Machine-learning estimates, not calculations

ZnSe, As substituting Se and migrating via a Se vacancy in charge state -1, zinc-blende / surrogate r2SCAN / migration energy: 2.31 eV
CuAu-I ordered InGaAs2, complex of Be on the Ga site and substitutional Mg on the In sublattice, an ordered alloy / ML-estimated HSE06 / binding energy (positive if they attract) (Fermi level at the conduction band's bottom): -0.32 eV
ZnS, W_int^+1, zinc-blende / ML-r2SCAN / hopping barrier for long-range diffusion: 1.04 eV
wurtzite AlN (P63mc), substitutional Ga on the N sublattice next to a Si_Al substitution / estimated HSE06 (remark: shallow levels aren't counted) / energy of the +3/+2 transition above the valence band top: 0.83 eV
rutile SnO2 (P42/mnm), W on Sn's site next to Y on Sn's site / ML-predicted HSE06 / binding energy (positive if they attract) (Fermi level at the valence band's top): 0.27 eV
α-quartz SiO2, Zn on Si's site next to a vacancy of O / surrogate HSE06 (remark: shallow levels aren't counted) / transition level above valence band (+1/0): 1.65 eV
C (Fd-3m), Al on C's site next to Mn on C's site / estimated HSE06 / defect-pair binding energy for Al_C(-1) + Mn_C(+1) → Al_C–Mn_C(0): 1.39 eV
InGaZnO4 (P2/m), Y occupying one Ga site with Ti substituting for In as its nearest neighbour, an ordered alloy / ML-HSE06 / binding energy of the +1 complex: 0.16 eV
wurtzite GaN (P63mc), interstitial Ga next to interstitial Ni / ML-HSE06 / binding energy (positive if they attract) (Ga_i(+3) + Ni_i(0) → Ga_i–Ni_i(+3)): 0.51 eV
zinc-blende GaAs, Te in place of one As atom beside C substituting for Ga / ML-HSE06 / binding energy, neutral complex from neutral partners: 1.12 eV
tetragonal SrTiO3 (I4/mcm), Y_Ti substitution next to interstitial Fe / ML-estimated HSE06 / complex binding energy with E_F at the host's own trapped hole's level: 0.26 eV
2H-WSe2, Mn_W-P_Se complex / surrogate HSE06 / neutral-state association energy: 0.93 eV